Estimates, from a fitted model

Columns: ML-estimated Debye θ [K]; ML-estimated modulus of rigidity [GPa]; ML-estimated linear thermal expansion coefficient [×10⁻⁶ K⁻¹]
GdInSi4 is 323 40.5 11.4
SmGeNi4 is 348 58 12.5
BaHg3 is 130 14.5 26.4
SrPdAs3 is 252 28.7 14.5
SmErSb2 is 233 38.6 11.4
SmSb12Rh4 is 254 49.5 10.5
BRh is 517 111 8.5
Cr3.4Ru0.6 is 528 106 9.7
Mn5Si0.75P0.25B2 is 590 115 11.9
Nd2Tm3 is 174 22.2 12.4
Gd3FeCo5BiO15 is 448 76 8.8
AlW2C is 389 117 7.4
Pb0.28Al0.07Sn0.35In0.3Te is 166 16.9 19.5
MgMn2NbO6 is 527 72 8.6
TlPd2S2 is 174 16.8 18.6
GdYTeSO is 243 32.3 12.2
Ba4Pt3 is 136 12.9 18.0
MgCuSO (space group P63mc) is 365 31.7 11.9
NdTl2Cu9 is 251 41.0 16.6
Hf0.9Ta0.1 is 192 44.0 7.1
DySn2Ru2 is 250 46.4 10.3
BCuW2O8 is 379 46.4 8.4
Dy4Ga12B is 297 46.5 16.1
YRuAsO is 360 61 10.9
CaZnBi is 198 24.4 18.7
Ba0.007Sr0.9259VFe0.0591O2.91 is 570 90 10.1
LaFePO0.89F0.11 is 360 52 13.2
Er3.76CoMg1.24 (space group F-43m) is 208 27.0 13.3
HfRhSb is 297 69 7.7
Ga0.97Pt0.03 is 290 31.9 19.4
FPtLa (space group Pnma) is 250 39.7 13.9
Nb12Fe2Sn3Te16 is 224 36.1 12.5